compound  symmetry  system  method  result
Na2CdBi2O5  P21/c  -  ML-r²SCAN+rVV10 shifted to the HSE06 gap  direct optical absorption coefficient α at λ = 589 nm 0.0 per μm
Bi4O4Br3Cl  Amm2, orthorhombic  -  ML-r²SCAN shifted to the HSE06 gap + spin-orbit coupling  birefringence in the long-wavelength limit 0.203
Ru3MoAl4Zr2  P6_3/mmc, hexagonal  -  ML-r²SCAN+rVV10  reflectance at a wavelength of 633 nm 55.8 %
W2AlTlO8  P-3m1, trigonal  -  ML-r²SCAN + spin-orbit coupling  k-linear conduction-band spin-splitting coefficient 0.0000 eV Å
Nb4Si3  P-1, triclinic  -  ML-r2SCAN  perceptual lightness L* 76.9
TiK2OS2  C2/c, monoclinic  -  ML-r2SCAN  electron mass parallel to the c-axis 1.06 m_e
Ba3Ca2FeBi3As  Cmc21  at 300 K  ML-r²SCAN+rVV10  phonon thermal diffusivity Dph 0.97 mm²/s
PdHfAs2  P4/nmm, tetragonal  -  ML-r2SCAN  unscreened Drude plasma frequency ħω_p 4.71 eV